Estimated by a model fitted to DFT

InGaAs2, interstitial Se in the 0 charge state, ordered zinc-blende by ML-estimated r2SCAN -> migration energy 0.58 eV
fluorite CaF2, +1 state of Sb in interstitial configuration by ML-HSE06 -> migration energy 1.21 eV
zinc-blende GaAs, C on the As site paired with a As vacancy, q = 0 by ML-estimated r2SCAN -> migration barrier 2.55 eV
wurtzite AlN (space group P63mc), O on N's site next to interstitial Ni by estimated HSE06 -> binding energy when E_F lies at mid-gap 0.35 eV
4H-SiC, Au on C's site next to Sc on Si's site by ML-HSE06 -> pair binding energy at total charge -1 0.93 eV
InGaZnO4 (space group P2/m), Cr_i-Cr_i pair, an ordered alloy by ML-HSE06 -> pair binding energy at total charge +3 -0.03 eV
zinc-blende AlAs, single Cl interstitial immediately neighbouring a single C atom replacing As by ML-estimated HSE06 -> binding energy (positive if they attract) (between neutral defects) 2.4 eV
zircon-type HfSiO4, Hf_O-Nb_Hf pair by estimated HSE06 (remark: shallow levels aren't counted) -> +1/0 ionization level above the VBM 4.29 eV
α-Al2O3, Te_O-N_i pair by estimated HSE06 -> binding energy of the pair in charge state +2 1.06 eV
wurtzite ZnO, Sn_Zn-Y_Zn pair by ML-HSE06 -> binding energy with pair and constituents neutral -0.03 eV
zinc-blende GaP (space group F-43m), Li occupying one Ga site adjacent to the S_P substitutional defect by surrogate HSE06 -> binding energy (positive if they attract) (Li_Ga(-2) + S_P(+1) → Li_Ga–S_P(-1)) 1.32 eV
rock-salt MgO, B on Mg's site next to Sn on Mg's site by ML-HSE06 -> binding energy (Fermi level at the valence band's top) 0.01 eV
hexagonal La2O3, interstitial Pd atom in charge state +2 by ML-r2SCAN -> migration energy 1.51 eV
monoclinic HfO2, nearest-neighbour pair of Li substituting for Hf and W at a site normally held by Hf by ML-estimated HSE06 -> charge-neutral pair binding energy 4.53 eV
cuprite (Cu2O), K_Cu substitution next to an extra, interstitial H atom by estimated HSE06 (remark: shallow levels aren't counted) -> depth of the +1/0 level below the CBM 0.94 eV
GaN, Ga-site Na with an adjacent Ga vacancy with charge -5, wurtzite by estimated r2SCAN -> rate-limiting migration barrier 2.24 eV
zinc-blende InP, complex of Hf at an In site and a missing P atom by surrogate HSE06 -> pair binding energy (Hf_In(+1) + v_P(-1) → Hf_In–v_P(0)) 0.44 eV
rutile TiO2, Cl in place of one O atom next to a Be_i interstitial by ML-predicted HSE06 -> stabilization energy of the pair in Cl_O(+3) + Be_i(+2) → Cl_O–Be_i(+5) -0.13 eV
rhombohedral LiTaO3, interstitial Fe atom in the +2 charge state by surrogate r2SCAN -> migration enthalpy 1.82 eV
diamond cubic Si (space group Fd-3m), one Au atom in place of a host Si atom directly beside Pd occupying one Si site by estimated HSE06 -> binding energy of the pair in charge state +1 1.48 eV
bixbyite In2O3, S_O substitutional defect and interstitial Li on neighbouring sites by ML-HSE06 -> complex binding energy, S_O(+2) + Li_i(+1) → S_O–Li_i(+3) -0.49 eV
h-BN (space group P63/mmc), Ti on the B sublattice and the N vacancy side by side by estimated HSE06 -> stabilization energy of the pair in Ti_B(0) + v_N(+1) → Ti_B–v_N(+1) 2.92 eV
litharge-type SnO, interstitially diffusing Mn [0] by ML-r2SCAN -> diffusion barrier 0.62 eV
bulk 2H-MoS2, complex of W on the Mo site and a Be_i interstitial by ML-predicted HSE06 (remark: shallow levels aren't counted) -> transition level above valence band (+1/0) 1.14 eV